Output of a DFT surrogate:

## RbSmGaH7 (P21/c)
ML-DFT (r2SCAN) results
hole mass: 1.57 m_e

## beryllium sulfide (110)/copper zinc germanium sulfide (001)
ML-r²SCAN+rVV10 with HSE06 band edges results
valence offset (film less substrate): -2.46 eV

## Mn2BeZnSe2S2 (P-1)
ML-DFT (r2SCAN) results
hole mass: 1.53 m_e

## La7Cu10Ge3C (No. 44)
ML-DFT (r2SCAN) results
plasma frequency: 2.21 eV

## amorphous Ti71Y18Pb11 oxide
ML-r²SCAN with HSE06's shift results
remark: a learned potential made the glass; this method failed a lab check
estimated Tauc gap: 3.90 eV

## MoSSe monolayer (S side down) supported on iridium (110)
ML-r²SCAN+rVV10 with HSE06 band edges results
remark: this method failed a lab check
electron barrier: 0.74 eV

## Cd on AlGaN2(10-10)
ML-DFT (r2SCAN) results
interface energy: 1.57 J/m²

## gallium phosphide (100) with a V3Pt overlayer
ML-r²SCAN with HSE06 band edges results
remark: this method failed a lab check
electron barrier: 1.16 eV

## Mg2Zr2S5Br6 (P-1)
ML-r²SCAN+rVV10 results
hole mass: 3.5 m_e

## SrYb3Sn10Au4 (021) (No. 59)
ML-r²SCAN+rVV10 results
work function: 4.09 eV

## Ta2Nb4O15 (P21/c)
ML-GW (G₀W₀@r²SCAN) results
estimated band gap: 4.13 eV

## Ni2CuZn3 (211) (No. 123)
ML-DFT-LDA results
work function: 4.80 eV

## WSi2N4 monolayer supported on palladium (111)
ML-r²SCAN+rVV10 with HSE06 band edges results
remark: this method failed a lab check
electron barrier: 1.34 eV

## stannite copper zinc tin sulfide, antisite Cu on the Zn sublattice (Cu_{Zn}), in the growth environment that most promotes this defect
ML-r²SCAN with HSE06 band edges results
remark: further charges may be stable
formation energy with Fermi level in mid gap: 0.17 eV

## LiGdTe2 (No. 166), Te vacancy (V_{Te})
ML-r²SCAN+rVV10 with HSE06 band edges results
remark: further charges may be stable
transition level above valence band (+1/0): 1.48 eV

## indium phosphide/Al0.8125In0.1875Sb interface, (110) orientation, at the in-plane lattice constant of InAs
ML-HSE06 + SOC results
remark: this method failed a lab check
electron barrier from the first layer into the second: 0.99 eV

## YSn3 on SiGe(001)
ML-r²SCAN with HSE06 band edges results
remark: this method failed a lab check
electron barrier: 0.36 eV

## IrSiZn6 (No. 25)
ML-DFT (r2SCAN) results
shear modulus: 53 GPa

## BaAl2O(BO3)2 (No. 155), As at the O position (As_{O}), in the growth environment that most promotes this defect
ML-r²SCAN with HSE06 band edges results
remark: further charges may be stable
formation energy with Fermi level in mid gap: 3.44 eV

## silica (001) (I-42d) with a nickel monoaluminide (110) overlayer, fit 2
ML-r²SCAN+rVV10 results
remark: this method failed a lab check
work of separation: 1.68 J/m²

## h-BN monolayer supported on tantalum (111)
ML-r²SCAN+rVV10 results
unrelaxed work of separation: 0.54 J/m²

## Ge0.65625Si0.34375/Ge0.875Si0.125 interface, (001) orientation, at the in-plane lattice constant of Ge
ML-HSE06 + SOC results
remark: this method failed a lab check
electron barrier from the first layer into the second: 0.20 eV

## YSc2Se4 (No. 12)
ML-r²SCAN+rVV10 results
bulk modulus: 58 GPa

## amorphous 86.9Y2O3–13.1SiO2 (mol%)
ML-r²SCAN with HSE06's shift results
remark: a learned potential made the glass; this method failed a lab check
estimated Tauc gap: 5.29 eV